| Compound | Functional | Remark | Density [g/cm3] |
|---|---|---|---|
| SiAlZrON glass (32.8 at.% Si, 4.8 at.% Al, 2.4 at.% Zr, 24.6 at.% O and 35.4 at.% N) | ML-r2SCAN+rVV10 | a learned potential made the glass | 3.05 |
| LaAlSrON glass (27.4 at.% La, 10.7 at.% Al, 4.7 at.% Sr, 48.1 at.% O and 9.2 at.% N) | ML-r2SCAN+rVV10 | a learned potential made the glass | 5.49 |
| SiBYON glass (26 at.% Si, 11.6 at.% B, 2.4 at.% Y, 34.2 at.% O and 25.8 at.% N) | ML-r2SCAN+rVV10 | a learned potential made the glass | 2.64 |
| amorphous Ti4Se82Te14 | ML-r2SCAN+rVV10 | a learned potential made the glass | 4.47 |